Surrogate-model predictions

- 3C-SiC (F-43m), interstitial Na beside interstitial Fe: ML-HSE06 binding energy at E_F = the valence band's top -0.64 eV